Machine-learning estimates, not calculations

When P-3m1 CaMg2As2(0001) on Cmcm NaAlF4(010) is calculated with ML-estimated r2SCAN+rVV10, the work per unit area to separate the interface into two free surfaces is 0.56 J/m^2.